Task: estimate the ML-RPBE result for Co2Ta4C(100) [Fd-3m, #227].
Answer: adsorption energy of H by RPBE -0.87 eV

Q: What does ML-RPBE give for Co5Ti3(101) [Cmmm, #65]?
A: The adsorption energy of OH by RPBE is -1.47 eV.

Q: What does ML-RPBE give for Mn2V13(100) [P-1, #2]?
A: The adsorption energy of CO by RPBE is -2.58 eV.

Q: What does an ML model of the study of adsorption in HSE06+D4 (starting from r²SCAN's structures) give for the (111) facet of dimolybdenum pentasulfide (Mo2S5) [Cmcm, #63]?
A: The adsorption energy of H by HSE06+D4 is -0.03 eV.

Q: What does an ML model of the study of adsorption in HSE06 (starting from r²SCAN's structures) give for the (31-1) surface of RaCoO3 [C2/m]?
A: The adsorption energy of OH by HSE06 is 1.11 eV.

Task: estimate the ML-RPBE result for Ni14K2Ta2TiTe(001) [P-4m2, #115].
Answer: adsorption energy of COOH by RPBE -0.44 eV

Task: estimate the ML-RPBE result for the (001) surface of Cu2MgSnTe4 [I-42m].
Answer: adsorption energy of H by RPBE 1.18 eV

Task: estimate the ML-RPBE result for TaBa3Sb3O(100) [Pnma, #62].
Answer: adsorption energy of N by RPBE 0.75 eV

Q: What does ML-RPBE give for MgGe2Pb(110) [Fm-3m, #225]?
A: The adsorption energy of H by RPBE is 0.12 eV.

Q: What does an ML model of the study of adsorption in HSE06+D4 (starting from r²SCAN's structures) give for the (01-15) surface of Li2Zr2SiTe6Au [R3m]?
A: The adsorption energy of CO by HSE06+D4 is -0.95 eV.

Task: estimate the ML model of the study of adsorption in HSE06 (starting from r²SCAN's structures) result for the (001) surface of Ca3Ti2O6 [C2/m].
Answer: adsorption energy of CO by HSE06 -0.87 eV

Q: What does ML-BEEF-vdW, on RPBE's structures give for CrScC2(10-11) [P63/mmc, #194]?
A: The adsorption energy of H by BEEF-vdW is -1.01 eV.